Neural-network predictions (not simulated directly):

We ran ML-r²SCAN on Al35Ga5As16N24 (100) (space group P-42m) and found that its surface energy is 1.55 J/m².